At the ML model of a dielectric-dependent hybrid + spin-orbit coupling level, NaTaO3/BiAl0.5Y0.5O3 on LSAT(001) (remark: this method failed a lab check) shows a ΔE_c (BiAl0.5Y0.5O3 relative to NaTaO3) of -0.07 eV.

At the ML model of a dielectric-dependent hybrid + spin-orbit coupling level, the junction between barium titanate and lanthanum scandate on a (001) GdScO3 substrate (remark: this method failed a lab check) shows a ΔE_c (LaScO3 relative to BaTiO3) of 2.79 eV.

According to an ML model of a dielectric-dependent hybrid + spin-orbit coupling, the junction between strontium stannate and sodium tantalate on a (001) SrHf0.75Ti0.25O3 substrate (remark: this method failed a lab check) has a ΔE_c (NaTaO3 relative to SrSnO3) of 0.23 eV.

At the ML model of a dielectric-dependent hybrid + spin-orbit coupling level, the junction between sodium tantalate and strontium zirconate on a (001) PrScO3 substrate (remark: this method failed a lab check) shows a ΔE_c (SrZrO3 relative to NaTaO3) of 1.48 eV.

According to an ML model of a dielectric-dependent hybrid + spin-orbit coupling, the junction between β-Al0.75In0.25GaO3 and β-AlGaO3 on a (−201) β-Al1.5Ga0.5O3 substrate (remark: this method failed a lab check) has a ΔE_c (β-AlGaO3 relative to β-Al0.75In0.25GaO3) of 0.45 eV.

At the ML model of a dielectric-dependent hybrid + spin-orbit coupling level, KNbO3/BaZr0.25Sn0.75O3 on BaSnO3(001) (remark: this method failed a lab check) shows a ΔE_c (BaZr0.25Sn0.75O3 relative to KNbO3) of 1.41 eV.

According to an ML model of a dielectric-dependent hybrid + spin-orbit coupling, the junction between β-Al0.75Ga1.25O3 and β-Al1.25Ga0.75O3 on a (001) β-Ga2O3 substrate (remark: this method failed a lab check) has a ΔE_c (β-Al1.25Ga0.75O3 relative to β-Al0.75Ga1.25O3) of 0.46 eV.

At the ML model of a dielectric-dependent hybrid + spin-orbit coupling level, the junction between LaAl0.75Sc0.25O3 and K0.5Na0.5TaO3 on a (001) SrTiO3 substrate (remark: this method failed a lab check) shows a ΔE_c (K0.5Na0.5TaO3 relative to LaAl0.75Sc0.25O3) of -2.24 eV.